Calculated results with some random noise added

With approximate DFT-HSE06, we obtain for the (Si<sub>Hf</sub> + Ba<sub>Hf</sub>) complex in monoclinic hafnium oxide (remark: the host may rearrange around Ba_Hf–Si_Hf(0)) a (0/2-) transition level above the valence band of 1.83 eV.
With approximate DFT-HSE06, we obtain for the (V<sub>P</sub> + Cd<sub>Ga</sub>) complex in zincblende gallium phosphide (F-43m) a (2+/0) transition level above the valence band of 0.38 eV.
Calculations on the (Sc<sub>Al</sub> + Hf<sub>Al</sub>) complex in wurtzite aluminum nitride (P6<sub>3</sub>mc) with approximate DFT-HSE06 yield a (+/0) donor level above the valence band of 4.55 eV.
Calculations on the (Mg<sub>Al</sub> + C<sub>O</sub>) complex in α-alumina with approximate DFT-HSE06 (remark: C_O–Mg_Al(-3) has rearranged away from the named sites) yield a (2-/3-) triple acceptor level above the valence band of 5 eV.